Machine-learning estimates, not calculations

[surrogate r²SCAN+rVV10] CaTi2O4 (021) on top of Cs (110): ideal work of separation (W_sep) = 0.79 J m⁻²